These calculated values have been blurred a little, so none is exact

Formula; Symmetry; Case; Functional; Remark; Result
monoclinic HfO2; P21/c; complex of a Lu_Hf substitution and substitutional tin on the hafnium sublattice; approximate HSE06; -; binding energy (positive if they attract) (Lu_Hf(0) + Sn_Hf(0) → Lu_Hf–Sn_Hf(0)) 0.02 eV
β-Ga2O3; -; nearest-neighbour pair of Be occupying one Ga site and In occupying one Ga site; approximate HSE06; -; E_B (neutral) -0.08 eV
HfZrO4; Pc; Y on Zr's site next to a vacancy of O, an ordered alloy; approximate HSE06; -; binding energy (positive if they attract) (Y_Zr(0) + v_O(+2) → Y_Zr–v_O(+2)) 0.31 eV
4H-SiC; -; As on Si's site next to Be on Si's site; approximate HSE06; -; Fermi-level-dependent binding energy at the conduction band's bottom 0.93 eV
m-ZrO2; -; La_Zr-Nb_Zr complex; approximate HSE06; "the host may rearrange around La_Zr–Nb_Zr(+2); the host may rearrange around La_Zr(+1)"; reaction energy gain for La_Zr(+1) + Nb_Zr(+1) → La_Zr–Nb_Zr(+2) 0.22 eV
β-Si3N4; -; first-neighbour pair formed by the O_N substitutional defect and one Hf atom in place of a host Si atom; approximate HSE06; "some electrons of Hf_Si(-2) may be the host's own; the host may rearrange around O_N(-1)"; binding energy associated with Hf_Si(-2) + O_N(-1) → Hf_Si–O_N(-3) 2.03 eV
wurtzite GaN; -; V_N-H_i complex; approximate HSE06; -; pair binding energy (v_N(+1) + H_i(-1) → v_N–H_i(0)) 1.77 eV
wurtzite AlN; P63mc; complex of Zn substituting for Al and a single Y atom replacing Al at nearest-neighbour separation; approximate HSE06; -; binding energy (attraction positive) for Y_Al(0) + Zn_Al(+1) → Y_Al–Zn_Al(+1) 0.09 eV